Calculated results with some random noise added

α-Al2O3, C_O-C_O complex; approximate HSE06 (remark: a level of C_O–C_O may be missing); location of ε(+1/0) above the valence band edge 4.26 eV
wurtzite GaN, nearest-neighbour configuration of one P atom in place of a host N atom and Mg substituting for Ga; approximate HSE06 (remark: Mg_Ga–P_N can rearrange into a lower defect); 0/-1 charge-state transition energy above the VBM 0.93 eV